Estimated by a model fitted to DFT

* alpha-quartz GeO2 [P3121], single Cd atom replacing Ge and the C_i defect on neighbouring sites: ML-HSE06 fixed-charge binding energy (q = 0) 4.13 eV
* cubic BAs [F-43m], nearest-neighbour pair of the Cr interstitial and one O atom in place of a host As atom: ML-predicted HSE06 energy lowering upon pairing, O_As(0) + Cr_i(0) → O_As–Cr_i(0) 1.51 eV
* diamond, Bi on C's site next to N on C's site: surrogate HSE06 pair binding energy at total charge +1 1.89 eV
* β-Ga2O3, nearest-neighbour configuration of the Ca_Ga substitutional defect and one Sc atom in place of a host Ga atom: ML-HSE06 binding energy evaluated at the host's own trapped hole's level 0.15 eV
* m-ZrO2, single Be interstitial paired with Zn at a site normally held by Zr at nearest-neighbour distance: ML-HSE06 pair binding energy at total charge 0 1.86 eV
* wurtzite GaN, Hf substituting for Ga next to Y replacing a Ga atom: ML-HSE06 binding energy (positive if they attract) (Hf_Ga(+1) + Y_Ga(0) → Hf_Ga–Y_Ga(+1)) 0.07 eV
* rhombohedral perovskite LaAlO3, substitutional Ca on the La sublattice paired with Sc on the La site: ML-estimated HSE06 binding energy (positive if they attract) (between neutral defects) 0.18 eV
* rutile SnO2 [P42/mnm], single Be atom replacing Sn and one F atom in place of a host O atom on neighbouring sites: ML-HSE06 binding energy when E_F lies at the conduction band's bottom 1.58 eV
* wurtzite BeO, Ge on Be's site next to interstitial Li: ML-estimated HSE06 binding energy (positive if they attract) (Ge_Be(-2) + Li_i(0) → Ge_Be–Li_i(-2)) 2.9 eV
* zircon-type ZrSiO4, B_Si-Mo_Si complex: surrogate HSE06 energy gain upon B_Si(-1) + Mo_Si(0) → B_Si–Mo_Si(-1) 0.23 eV
* cuprite (Cu2O), substitutional P on the O site directly beside one La atom in place of a host Cu atom: ML-HSE06 neutral-state association energy 1.56 eV
* InGaZnO4 [P2/m], one La atom in place of a host Zn atom and one Li atom in place of a host Zn atom side by side, an ordered alloy: ML-HSE06 binding energy (positive if they attract) (between neutral defects) 2.94 eV